Machine-learning estimates, not calculations

estimated HSE06 gives a nearest-neighbor In_Ge–Sr_Ge pair in quartz-type GeO2 an association energy (energy released on pairing) for (In_Ge–Sr_Ge)′′′ from In_Ge′ + Sr_Ge′′ of -1.32 eV.

ML-estimated HSE06 gives a nearest-neighbor B_Ga–Cd_Ga pair in β-Ga2O3 [C2/m] an association energy (energy released on pairing) for neutral pair from neutral constituents of 0.59 eV.

estimated HSE06 gives a nearest-neighbor Cu_Zr–V_O pair in ordered Hf0.5Zr0.5O2 [Pc] (ordered arrangement of the alloy atoms) an association energy (energy released on pairing) for Fermi level in the middle of the gap of 2.09 eV.

surrogate HSE06 predicts that interstitial F next to interstitial N in monoclinic HfO2 [P21/c] has an association energy (energy released on pairing) for Fermi level at the host's own trapped hole's level of 0.46 eV.

estimated HSE06 predicts that a nearest-neighbor Ge_Ga–Li_In pair in InGaZnO4 [P2/m] (ordered arrangement of the alloy atoms) has an association energy (energy released on pairing) for (Ge_Ga–Li_In)^{•} from Ge_Ga^{•} + Li_In^{×} of 0.14 eV.

ML-HSE06 predicts that interstitial Co next to interstitial Fe in diamond cubic Si [Fd-3m] has an association energy (energy released on pairing) for (Co_i–Fe_i)^{×} from Co_i^{×} + Fe_i^{×} of 0.34 eV.

ML-predicted HSE06 predicts that a nearest-neighbor Hf_Zn–V_O pair in ZnO has an association energy (energy released on pairing) for (Hf_Zn–V_O)^{••} from Hf_Zn^{••} + V_O^{×} of -0.36 eV.

ML-predicted HSE06 gives a nearest-neighbor La_C–Si_C pair in cubic diamond (C) an association energy (energy released on pairing) for (La_C–Si_C)′ from La_C′ + Si_C^{×} of -1.54 eV.

ML-predicted HSE06 gives a nearest-neighbor B_C–S_Si pair in 4H-SiC an association energy (energy released on pairing) for (B_C–S_Si)^{•} from B_C′ + S_Si^{••} of 2.18 eV.

estimated HSE06 gives a nearest-neighbor Hf_Si–S_O pair in quartz (SiO2) [P3_221] an association energy (energy released on pairing) for (Hf_Si–S_O)^{×} from Hf_Si^{×} + S_O^{×} of 0.08 eV.

surrogate HSE06 gives a nearest-neighbor Mg_In–P_In pair in bixbyite In2O3 an association energy (energy released on pairing) for (Mg_In–P_In)^{••} from Mg_In^{×} + P_In^{••} of 0.75 eV.

surrogate HSE06 gives Ga on Si's site next to vanadium (V, which isn't a vacancy) on Si's site in zinc-blende SiGe [F-43m] (an ordered alloy) an association energy (energy released on pairing) for neutral pair from neutral constituents of 0.51 eV.

surrogate HSE06 predicts that Mg on Al's site next to interstitial Cr in wurtzite AlN [P63mc] has an association energy (energy released on pairing) for (Mg_Al–Cr_i)^{••} from Mg_Al^{×} + Cr_i^{••} of 1.73 eV.

ML-HSE06 predicts that a nearest-neighbor As_S–Re_W pair in 2H-WS2 has an association energy (energy released on pairing) for (As_S–Re_W)^{×} from As_S′ + Re_W^{•} of 0.67 eV.

estimated HSE06 gives a nearest-neighbor Al_Mg–Zn_Mg pair in MgO an association energy (energy released on pairing) for Fermi level in the middle of the gap of 0.07 eV.

ML-predicted HSE06 predicts that Ga on Si's site next to Mo on Si's site in ZrSiO4 [I41/amd] has an association energy (energy released on pairing) for neutral pair from neutral constituents of 3.52 eV.